Rough figures, taken from calculations and perturbed at random

Formula & Symmetry & System & Functional & Remark & Result \\
\hline
4H-SiC & P63mc & F on C's site next to a vacancy of Si & approximate HSE06 hybrid DFT & - & transition level above valence band (-2/-3) 2.81 eV \\
wurtzite GaN & P63mc & C on Ga's site next to Cd on Ga's site & approximate HSE06 hybrid DFT & - & transition level above valence band (+1/0) 0.97 eV \\
β-silicon nitride & - & P–O defect pair (P_{Si}–Oᵢ) & approximate HSE06 hybrid DFT & - & transition level above valence band (0/-1) 2.38 eV \\
monoclinic hafnium oxide & P2₁/c & Al–La defect pair (Al_{Hf}–La_{Hf}) & approximate HSE06 hybrid DFT & the host may rearrange around Al_Hf–La_Hf(+1); a lower state of Al_Hf–La_Hf(+1) may be missing; the host may rearrange around Al_Hf–La_Hf(0) & transition level above valence band (+1/0) 0.46 eV \\